Estimates, from a fitted model

Columns: ML-estimated formation enthalpy [eV atom⁻¹]; ML-estimated bulk modulus [GPa]; ML-estimated Debye temperature [kelvin]; ML-estimated mean atomic volume [Å³]; ML-estimated modulus of elasticity [GPa]
Rb2LiSnH7 -0.21 15.7 254 15.28 29.5
K2Sm3Bi7 -0.75 39.8 142 32.7 43.9
V0.4Pt2.6 -0.18 268 269 14.76 245
Mn0.95Cd0.05P -0.48 113 536 13.04 229
ordered Ba3Hf2Mg0.5Cd0.5O8 -3.36 129 392 15.16 176
KAu2SeCl11 -0.62 12.1 133 27.5 13.6
AlCMo -0.29 196 564 12.10 287
EuGa6Co3 -0.40 105 326 15.68 144
In2SiO5 -2.38 131 464 12.34 164
ordered K0.5Li0.5F -3.07 41.9 431 13.68 59
ScCo2Sb3 -0.50 93 328 19.30 147
NaLiH2 -0.35 23.2 630 11.30 52
CdPbF4 -2.38 73 253 15.32 68
Y5Ga -0.30 47.8 245 29.6 69
SmZn4 [I4/mmm] -0.37 74 305 18.40 108
FeSeI -0.35 20.9 166 26.7 32.7